{"formula": "MnSn3", "sg": "I4/mmm", "case": "(114) surface", "xc": "an ML model of the study of adsorption in HSE06+D4 (starting from r2SCAN's structures)", "HCOO adsorption energy (HSE06+D4) [eV]": -1.47}
{"formula": "Co8Al", "sg": "I4/mmm", "case": "(110) surface", "xc": "ML-r2SCAN", "Ead of O using r²SCAN [eV]": -0.62}
{"formula": "CsCl-type FeAl", "case": "(110) facet", "xc": "an ML model of the study of adsorption in HSE06+D4 (starting from r2SCAN's structures)", "ΔE_H* (HSE06+D4) [eV]": -0.48}
{"formula": "Mg6IrAu5", "sg": "Cmmm", "case": "(061) surface", "xc": "ML-RPBE", "E_ads(N) from RPBE [eV]": 0.48}